Estimates, from a fitted model

Table. ML-estimated band-gap energy [electronvolts].
Nd2Se4SO: 1.5
CaTa2.83Sb1.17O11: 4.1
NaAgS: 1.7
Mg2ScTa2O8: 4.7
Na2VCr3S8: 0.79
Cu1.83Ag0.02Zn0.66Cd0.44SnS4.1 [I-4, No. 82]: 1.4
Cu3NbS3.88Se0.12: 2.6
CsVSrO4: 3.8
Al7Sb3P4: 1.8
Sr2.4Ba0.6O4: 3.8
Nb7Cu2.95Co0.05O19 [P63/m, No. 176]: 1.8
Nd4Bi3H3O12: 3.2
Li5.4Cs0.6NiCl8: 3.9
AgCl0.8F0.2: 3.0
Cs0.1Rb0.9I: 5.8
CaAl2P2S7: 3.2
Na3Bi6ClO10: 2.9
Tl4PbTe2.98Zr0.02: 0.22
CsZnBiSe3: 1.4
VSm24O41: 4.2
BaIrV2O8: 1.2
CdS0.92O0.08F0.06: 2.3
Co2Si2O7: 2.6
CuInS0.27Se1.73: 1.0
LuP0.97As0.03O4: 8.3
Cs2.88K0.12Sb2I9: 2.0
TlYb3PbS6: 1.5
Sn0.2Ca0.8S: 2.5
SrSiAg2O4 [I222, No. 23]: 2.6
AgGa0.61In0.39Te2: 1.2
HoScS3: 2.1
Ga2Hg0.95Cd0.05Se4: 1.9